Machine-learning estimates, not calculations

{"compound": "α-aluminium oxide", "system": "Al-site vacancy complexed with a Ni-for-Al substitution (VAl–NiAl)", "method": "surrogate HSE06", "remark": "shallow levels aren't counted", "(4-/3-) transition level below the conduction band [eV]": 4.67}
{"compound": "cubic diamond (carbon)", "system": "native C interstitial complexed with La on a lattice site (C(i)–La(C))", "method": "ML-estimated HSE06", "remark": "shallow levels aren't counted", "(1-/0) acceptor level below the conduction band [eV]": 1.87}
{"compound": "4H-carborundum", "system": "vanadium-for-Si substitution complexed with a Lu-for-C substitution", "method": "estimated HSE06", "remark": "shallow levels aren't counted", "(0/1+) donor level below the conduction band [eV]": 1.67}
{"compound": "low quartz (silicon(IV) oxide)", "system": "K interstitial defect complexed with a F interstitial defect (K(i)–F(i))", "method": "ML-estimated HSE06", "remark": "shallow levels aren't counted", "(0/1+) donor level below the conduction band [eV]": 6.85}